| compound | space group | functional | hole mass [m_e] |
|---|---|---|---|
| ZnSc2O4 | Imma | ML-r2SCAN meta-GGA | 1.86 |